Output of a DFT surrogate for real and hypothetical materials (not simulated directly):

We ran ML-DFT-r2SCAN on Ga1 Te3 Y1 (R3m) and found that its high-frequency dielectric constant is 9.3.

We ran ML-DFT-HSE06 on Ba4 Ca3 N4 S1 (P2₁/c) and found that its high-frequency dielectric constant is 5.70.

When Nb1 O5 V1 (Cc) is calculated with ML-DFT-r2SCAN, the high-frequency dielectric constant is 5.09.

When I1 O7 Sc1 Se1 (P3) is calculated with ML-DFT-r2SCAN, the high-frequency dielectric constant is 3.44.